Properties predicted by machine learning for possibly hypothetical materials (not calculations):

The point defect Al(Hf) in Pb3Hf5Si8O32 (P-4m2, tetragonal) (in the growth that favours it most) was studied in ML-r2SCAN with HSE06 band edges (remark: further charges may be stable), where its defect formation energy at mid-gap equals 2.0 eV.
Ti3Ga3Ni2As6Ru3 (Pm, monoclinic) was studied in ML-r²SCAN, where its modulus of rigidity equals 72 GPa.